Values estimated by a neural network for materials that may not exist.

Calculations on Fe₄Mg₃Y (#51) with ML-r2SCAN yield a predicted energy gap including spin-orbit interaction of 0.0 eV.